These notes report only estimates from a machine-learned model of what the named methods would give, not calculations or measurements. Some random noise has been added.

This section concerns an extra Mo atom between lattice sites in the interfacial region of RhSi/SiGe(001) (remark: an idealized interface), whose minimum segregation energy (interface minus semiconductor interior, at the most favourable site) in ML-estimated r2SCAN is -2.0 eV.
For a single Be atom replacing Si immediately neighbouring the Mg_Ge substitutional defect in SiGe, ordered as zinc blende (the real alloy is random), the neutral-pair binding energy at the ML-estimated HSE06 level of theory is about 1.5 eV.
In the case of an overlayer of CuAu(101) on Ti-ended TiB2(0001) (aluminium diboride structure) with 5.3e14 Cl atoms per square centimetre at the buried interface (remark: this method has passed no lab check, and failed one on pairs that react), the relaxed adhesion energy (work per area to split the interface, minimized over which surface keeps the impurity) from ML-estimated r2SCAN+rVV10 is 1.3 J/m².
If ML-estimated HSE06 is used for the first-neighbour pair formed by Ag on the Si sublattice and the Li_i defect in SiGe, the resulting neutral complex binding energy is 1.2 eV.
System: a vacancy whose nearest neighbours include two Sn and two N in Si (Fd-3m) (remark: all defects neutral); functional: ML-estimated HSE06; total cluster binding energy: 6.5 eV.
ML-estimated HSE06 puts the binding energy (neutral pair relative to its separate neutral parts, positive if bound) for monolayer MoS2 with substitutional Y on the Mo site sitting right next to a single Al adatom at about 2.0 eV.
The ML-estimated r2SCAN+rVV10 result for the separation energy per unit area (after relaxation, impurity kept on the side that minimizes the energy) of Cu3Au(111) on Co-ended FeSi-type CoSi(111) with S at a dose of 4.0e14 cm^-2 between them (remark: this method has passed no lab check, and failed one on pairs that react) is 1.47 J/m2.
For a vacancy with three Sb on neighbouring lattice sites in Ge with the H_i defect attached, the ML-estimated HSE06 attachment energy (one extra neutral interstitial joining a neutral cluster, positive if bound) is 2.42 eV.
With exchange and correlation described by ML-estimated r2SCAN, the interface segregation energy (referenced to the dopant inside the semiconductor, negative if the best interface site attracts it) for an interstitial O atom in the interfacial region of AuCu/Si(001) (remark: an idealized interface) is -0.6 eV.
Q: What is the ML-estimated r2SCAN bulk-to-interface transfer energy (dopant energy at the best interface site minus that in the semiconductor) for Al substituting for Si at the plane of contact between NbCrN and Si(001) (remark: an idealized interface)? A: about -1.24 eV.
In the case of NiGe on SiGe(001) with substitutional Sn at the interface (remark: an idealized interface), the minimum segregation energy (interface minus semiconductor interior, at the most favourable site) from ML-estimated r2SCAN is -0.3 eV.
Modelling one Se atom in place of a host Si atom in the interfacial region of ZrGe/SiGe(110) (remark: an idealized interface) with ML-estimated r2SCAN, one finds that the segregation energy per dopant atom is -2.05 eV.
ML-estimated r2SCAN puts the interfacial dopant segregation energy for Zr at an interstitial site where GdSi2 (ThSi2 type) meets Si(001) (remark: an idealized interface) at -3.28 eV.
In the case of the 1NN complex of the Cu interstitial with substitutional Br on the N site in cubic BN, the neutral binding energy (referenced to the two isolated neutral defects, positive if pairing is favoured) from ML-estimated HSE06 is about 0.93 eV.
